These calculated values have been blurred a little, so none is exact

crystal, space group, system, method, remark, result
monoclinic ZrO2, P21/c, nearest-neighbor pair of calcium in place of one zirconium atom and an Al_Zr substitution, approximate HSE06, the host may rearrange around Al_Zr–Ca_Zr(0); the host may rearrange around Ca_Zr(0), pair binding energy (Al_Zr(0) + Ca_Zr(0) → Al_Zr–Ca_Zr(0)) 1.07 eV
cubic diamond (C), -, tin on the carbon site next to interstitial carbon, approximate HSE06, Sn_C–C_i(-1) may not be converged, energy gain upon Sn_C(0) + C_i(-1) → Sn_C–C_i(-1) 2.87 eV
silicon, -, N_Si-H_i pair, approximate HSE06, -, neutral-state association energy 2.08 eV